Formula; Space group; Theory; Electronic zero-frequency reflectivity R(0)
trigonal Ac2 O2 Se1; P3̄m1; ML-r2SCAN; 0.140